formula  symmetry  system  theory  remark  result
Cs$_{4}$MgBi$_{2}$  R-3m  Bi$_\text{i}$ diffusion, ion charge: 2, path: the easiest  ML-r2SCAN on a learned potential's paths  -  migration barrier 0.41 eV
GaSi$_{2}$S$_{6}$  C2/c  -  ML-r2SCAN+rVV10  -  plasma frequency 1.23 eV
Ti$_{0.6}$Zn$_{0.4}$O$_{1.6}$/InP  -  -  ML-r2SCAN with hybrid band edges  a learned potential made the glass; this method failed a lab check  electron barrier 1.60 eV
NaTiNbSi$_{2}$O$_{9}$  P2$_{1}$/m  -  ML-DFT (r2SCAN)  -  mean lattice thermal conductivity with one isotope of each element at 300 K by the Boltzmann equation in r2SCAN 3.01 W/(m K)
fcc elemental gallium  -  As in dilute solid solution  ML-DFT (r2SCAN)  -  heat of solution from its element 0.55 eV
bilayer of TaFeSe$_{3}$  -  -  ML-r2SCAN+rVV10  this method failed a lab check  work of separation 0.314 J/m²
amorphous Y$_{12.7}$Hf$_{10}$P$_{6.2}$Si$_{5.5}$O$_{65.6}$  -  -  ML-r2SCAN with HSE06's shift  a learned potential made the glass; this method failed a lab check  predicted Tauc gap 6.03 eV
Fe$_{3}$RhO$_{6}$  P-1  Cl atom occupying an O lattice site (ClO)  ML-r2SCAN with HSE06 band edges  further charges may be stable  transition level above valence band (+1/0) 2.06 eV